Surrogate-model predictions

compound & functional & remark & work of separation (WoS) [J m⁻²] \\
\hline
PtSi(100) on top of TaN(10-10) (P-62m) & ML-predicted r2SCAN+rVV10 & - & 3.47 \\
GaP(110) on top of SrN6(001) & ML-predicted r2SCAN+rVV10 & - & 0.59 \\
CoB(210) on top of CeO2(110) & ML-predicted r2SCAN+rVV10 & this method failed a lab check: work of separation & 1.77 \\
F-43m NiMnSb(100) on P63/mmc Zn(0001) & ML-predicted r2SCAN+rVV10 & - & 2.26 \\
MgSe(100) on top of triclinic HfZrO4(001) [baddeleyite (001)] & ML-predicted r2SCAN+rVV10 & - & 0.82 \\
P63mc AlN(11-20) on P21/c ZrO2(11-1) & ML-predicted r2SCAN+rVV10 & - & 1.7 \\
La2SiO5(100) on top of SrZnF4(112) & ML-predicted r2SCAN+rVV10 & - & 1.36 \\
ZrRh3(110) on top of TiB2(0001) & ML-predicted r2SCAN+rVV10 & - & 5.94 \\
P3121 IrGe4(0001) on 6H SiC(0001)B & ML-predicted r2SCAN+rVV10 & this method failed a lab check: work of separation & 2.99 \\
ScN(100) on top of SiC(100) (F-43m) & ML-predicted r2SCAN+rVV10 & - & 2.48 \\
TaN(11-20) (P-62m) on top of CoAl(100) & ML-predicted r2SCAN+rVV10 & - & 4.25 \\
TiAlN2(001) [rock salt (100)] on top of TaO2(100) & ML-predicted r2SCAN+rVV10 & - & 2.19 \\
Ru(0001) on top of HfSe2(0001) & ML-predicted r2SCAN+rVV10 & this method failed a lab check: work of separation & 1.32 \\
VN(100) on top of Sc2C(10-10) & ML-predicted r2SCAN+rVV10 & - & 2.12 \\
cubic ZnS(110) on top of KF(100) & ML-predicted r2SCAN+rVV10 & - & 0.26 \\
K(110) on top of Ag2BaS2(0001) & ML-predicted r2SCAN+rVV10 & this method failed a lab check: work of separation & 0.48 \\
B13C2(01-12) on top of BaAg5(11-21) & ML-predicted r2SCAN+rVV10 & - & 2.75 \\
F-43m GaP(100) on Aem2 Bi2TeO5(100) & ML-predicted r2SCAN+rVV10 & - & 0.69 \\
LaGaO3(110) on top of cubic ZnS(110) & ML-predicted r2SCAN+rVV10 & - & 0.8 \\
Ni2Ge(100) on top of LaNi2(100) & ML-predicted r2SCAN+rVV10 & - & 3.04 \\
WN(10-10) on top of Nb6C5(11-1) & ML-predicted r2SCAN+rVV10 & - & 2.66 \\
Y2C3(100) on top of PbBrF(001) & ML-predicted r2SCAN+rVV10 & this method failed a lab check: work of separation & 1.07 \\
P4/mmm FePt(001) on R-3c LaCuO3(01-12) & ML-predicted r2SCAN+rVV10 & - & 5.17 \\
BaPd(010) on top of TiTc(110) & ML-predicted r2SCAN+rVV10 & - & 1.74 \\